Approximate values from a learned model for known or invented materials

Within ML-r2SCAN meta-GGA, LaSc2Sn3Pt2 (P-1) is found to have a resistivity times mean free path along worst axis of 45.8 ×10⁻¹⁶ Ω m².